Approximate values from a learned model for known or invented materials (not simulated directly)

We ran ML-DFT (r2SCAN) on CoGa2O4 (cobalt gallium oxide) in #82 and found that its bulk over shear modulus is 2.77.
When CoAu2Br8 (cobalt gold bromide) in #14 is calculated with ML-r2SCAN+U, the bulk over shear modulus is 1.85.
We ran ML-DFT (r2SCAN) on YSnCuW in C2/m and found that its bulk over shear modulus is 2.03.
When CeCuSe2 (cerium copper selenide) in #62 is calculated with ML-r2SCAN+rVV10, the bulk over shear modulus is 2.23.
We ran ML-DFT (r2SCAN) on the Zr-W-Pd-Bi compound Zr2WPdBi2 in #122 and found that its bulk over shear modulus is 2.39.
When GeLa2Ru2Si in #99 is calculated with ML-DFT (r2SCAN), the bulk over shear modulus is 1.71.
When Er2Mn12As7 in P-6 is calculated with ML-DFT (r2SCAN), the bulk over shear modulus is 1.43.
When GeNb3Se6 in #193 is calculated with ML-DFT (r2SCAN), the bulk over shear modulus is 1.45.
We ran ML-DFT (r2SCAN) on CaRh2Ag5 in Immm and found that its bulk over shear modulus is 3.21.
We ran ML-DFT (r2SCAN) on Ti2RuC (titanium ruthenium carbide) in #160 and found that its bulk over shear modulus is 2.13.
We ran ML-DFT (r2SCAN) on Ge3Pd4SbSr2 in #115 and found that its bulk over shear modulus is 3.21.
We ran ML-DFT (r2SCAN) on Al2Cu2IrNiSi2 in #115 and found that its bulk over shear modulus is 3.43.
We ran ML-DFT (r2SCAN) on the Sc-Li-Ti compound ScLiTi in #107 and found that its bulk over shear modulus is 1.75.
When SrAg2AlSi in Imm2 is calculated with ML-DFT (r2SCAN), the bulk over shear modulus is 2.09.
When Y6VO12 (yttrium vanadium oxide) in #38 is calculated with ML-DFT (r2SCAN), the bulk over shear modulus is 2.43.
When the La-In-Ga compound LaInGa4 in #191 is calculated with ML-DFT (r2SCAN), the bulk over shear modulus is 2.47.